Estimated by a model fitted to DFT

| Formula | Method | Remark | Work of separation [J/m²] |
|---|---|---|---|
| ScPt3 (111)/K2MgH4 (001) stack | ML-r2SCAN+rVV10 | this method failed a lab check: work of separation | 0.71 |
| Cd (0001)/Lu (0001) stack | ML-r2SCAN+rVV10 | - | 2.17 |